| Crystal | Space group | Method | Result |
|---|---|---|---|
| Pt$_{2}$SbS$_{4}$ | I4$_{1}$/a, no. 88 | ML-r2SCAN meta-GGA | plasma energy 2.10 eV |
| Ba2ScMg9 | R-3m | ML-r2SCAN meta-GGA | plasma energy 3.22 eV |
| Y$_{5}$Tl$_{10}$Ga$_{3}$Si$_{6}$ | Amm2, no. 38 | ML-r2SCAN, from the Fermi surface | mean intraband plasma frequency 3.45 eV |
| SrLaPd4Sn2 | P-6m2 | ML-r2SCAN meta-GGA | plasma energy 5.19 eV |
| YScCa$_{2}$Pd$_{4}$ | R$\bar{3}$m, no. 166 | ML-r2SCAN meta-GGA | plasma energy 5.36 eV |
| Ba$_{2}$Au$_{5}$V | I4mm, no. 107 | ML-r2SCAN meta-GGA | plasma energy 2.32 eV |
| La$_{7}$In$_{2}$Ni$_{2}$Os$_{2}$ | Pm, no. 6 | ML-r2SCAN meta-GGA | plasma energy 1.91 eV |
| NdCo3Ga2 | Cmmm | ML-r2SCAN meta-GGA | plasma energy 2.84 eV |
| La$_{3}$PtIn | P2$_{1}$, no. 4 | ML-r2SCAN meta-GGA | plasma energy 1.68 eV |
| La$_{5}$Si$_{5}$H$_{3}$ | C2/m, no. 12 | ML-r2SCAN+rVV10 | plasma energy 2.08 eV |
| Cu$_{15}$ZnCa$_{4}$ | P4/mmm, no. 123 | ML-r2SCAN meta-GGA | plasma energy 5.68 eV |
| Fe$_{3}$Co | Imma, no. 74 | ML-r2SCAN meta-GGA | plasma energy 6.18 eV |